Estimates for ideal, clean interfaces

| formula | functional | remark | separation work [J m-2] |
|---|---|---|---|
| LaCd(100) deposited on CuGaO$_2$(01$\bar{1}$2) | estimated r²SCAN+rVV10 | this method failed a lab check: work of separation | 1.85 |
| Pm-3m SrHg(111) on P213 RhSi(111) | estimated r²SCAN+rVV10 | - | 2.17 |
| TiAlN$_2$(001) [rock salt (100)] deposited on InSb(100) | estimated r²SCAN+rVV10 | this method failed a lab check: work of separation | 1.17 |
| Ni$_3$Sn$_4$(001) deposited on FeB(210) | estimated r²SCAN+rVV10 | - | 2.52 |
| K$_2$SiF$_6$(111) deposited on BaPdS$_2$(110) | estimated r²SCAN+rVV10 | - | 0.27 |
| Ni$_2$B(101) deposited on NbPd$_3$(001) | estimated r²SCAN+rVV10 | - | 4.48 |
| La$_2$O$_2$S(01$\bar{1}$1) deposited on Tb$_2$O$_2$Te(101) | estimated r²SCAN+rVV10 | - | 0.87 |
| V$_3$B$_2$(100) deposited on YZn(110) | estimated r²SCAN+rVV10 | - | 3.43 |
| Nb$_3$B$_2$(100) deposited on RbN$_3$(001) | estimated r²SCAN+rVV10 | this method failed a lab check: work of separation | 1.96 |
| Pm-3m YbHg(110) on P63/mmc NbSe2(0001) | estimated r²SCAN+rVV10 | - | 1.96 |
| I41/amd MoB(001) on P63/mmc TiSe(10-10) | estimated r²SCAN+rVV10 | - | 2.28 |
| Mo(110) deposited on PrHg(100) | estimated r²SCAN+rVV10 | - | 3.15 |
| LaOF(100) deposited on BaAu$_2$O$_4$(110) | estimated r²SCAN+rVV10 | - | 0.84 |
| Fm-3m Ca(111) on P6/mmm CoSn(10-10) | estimated r²SCAN+rVV10 | - | 2.15 |
| Nb$_4$O$_5$(201) deposited on YB$_2$(10$\bar{1}$0) | estimated r²SCAN+rVV10 | - | 3.33 |
| TaN(10$\bar{1}$1) (P$\bar{6}$2m) deposited on TmTl(110) | estimated r²SCAN+rVV10 | - | 2.62 |